Estimates, from a fitted model

# ML-estimated highest phonon frequency [THz]; ML-estimated bulk modulus K [GPa]; ML-estimated Vickers hardness [HV]
dysprosium indate | 18.7 165 882
Sr0.04Ba1.96NaIO6 | 21.6 88 462
HC2NCl4 | 70.2 8.5 90
ZrFeAsO6 | 26.0 146 865
Cu1.2Zn0.8PHO5 (Pnnm) | 75.9 76 618
HfNi4As2 | 8.61 174 643
K3MgO3 | 17.6 45.0 202
CrCuAsO6 | 29.0 70 601
Na2Rb18Sn17 | 6.37 14.0 100
Sr0.7La0.3FeO3 | 19.3 159 964
Mn4Sb2O9 (P-3c1) | 21.1 145 654
Rb2LiYF6 | 14.5 41.3 155
Sc2Ga3 | 8.22 90 471
La2SeO6 (Pca21) | 25.2 114 440
Li2Ca(CrO4)2 | 28.2 52 373
NaHgO | 14.9 34.9 158